Machine-learning estimates, not calculations

{"formula": "wurtzite gallium nitride", "sg": "P63mc", "case": "nearest-neighbor W(Ga)–Li(i) pair", "xc": "ML-predicted HSE06 hybrid DFT", "binding energy (positive if they attract) (Fermi level at mid-gap) [eV]": -0.59}
{"formula": "diamond (carbon)", "case": "nearest-neighbor Si(C)–Mn(i) pair", "xc": "estimated HSE06 hybrid DFT", "binding energy (positive if they attract) (Fermi level at mid-gap) [eV]": 0.47}
{"formula": "4H-SiC", "sg": "P63mc", "case": "Cl on C's site next to interstitial N", "xc": "surrogate HSE06 hybrid DFT", "binding energy (positive if they attract) (Cl_C(-1) + N_i(-1) → Cl_C–N_i(-2)) [eV]": 1.05}
{"formula": "polar orthorhombic hafnium oxide", "sg": "Pca21", "case": "nearest-neighbor C(O)–Se(O) pair", "xc": "surrogate HSE06 hybrid DFT", "binding energy (positive if they attract) (C_O(0) + Se_O(0) → C_O–Se_O(0)) [eV]": 1.54}
{"formula": "wurtzite AlN", "sg": "P63mc", "case": "C on N's site next to La on Al's site", "xc": "ML-estimated HSE06 hybrid DFT", "binding energy (positive if they attract) (Fermi level at the valence band's top) [eV]": 1.48}
{"formula": "h-boron nitride", "case": "nearest-neighbor N(B)–Ta(B) pair", "xc": "ML-predicted HSE06 hybrid DFT", "binding energy (positive if they attract) (N_B(0) + Ta_B(0) → N_B–Ta_B(0)) [eV]": 1.83}
{"formula": "α-Al2O3", "sg": "R-3c", "case": "Ag on Al's site next to Fe on Al's site", "xc": "estimated HSE06 hybrid DFT", "binding energy (positive if they attract) (Ag_Al(0) + Fe_Al(0) → Ag_Al–Fe_Al(0)) [eV]": 0.79}
{"formula": "low quartz (silica)", "case": "nearest-neighbor Te(O)–Zr(Si) pair", "xc": "ML-predicted HSE06 hybrid DFT", "binding energy (positive if they attract) (Te_O(0) + Zr_Si(0) → Te_O–Zr_Si(0)) [eV]": 0.49}